# Predictions of a model fitted to DFT for materials that may not exist (not simulated directly)

formula	functional	remark	valence band offset ΔE_v (positive if lower in K0.5Ag0.5TaO3) [eV]
junction between La0.5Y0.5Al0.75In0.25O3 and Ag0.5K0.5TaO3, pseudomorphic on GdScO3(001)	an ML model of a dielectric-dependent hybrid with spin–orbit coupling	this method failed a lab check	-0.41